Properties predicted by machine learning for materials that may not exist

Formula  Space group  Case  Theory  Remark  Result
IrGe12Pt12Cu7  #221  -  ML-r2SCAN meta-GGA  -  energy of formation -0.24 eV per atom
Re(0001) on BeO(11−20) (wurtzite structure)  -  -  ML-r2SCAN+rVV10 with HSE06 band edges  -  electron barrier 5.18 eV
Hf3Sn9Mo4O36  #185  -  ML-r2SCAN+U  -  mean electron mass 3.3 electron masses
CaPtP  #187  (11-21) face  ML-r2SCAN meta-GGA  -  work function 3.87 eV
ZnV8O9  #194  -  ML-r2SCAN meta-GGA  -  bulk modulus 188 GPa
Ga3W4N8  #194  (0001) face  ML-r2SCAN meta-GGA  -  work function 4.46 eV
Ibam SiS2(100) on R-3m CuRhO2(10-11)  -  -  ML-r2SCAN+rVV10 with HSE06 band edges  -  valence offset (film less substrate) -1.11 eV
CuSi2P3  #9  Er replacing Cu  ML-r2SCAN with HSE06 band edges  further charges may be stable; 4f levels left out  transition level above valence band (+1/0) 0.87 eV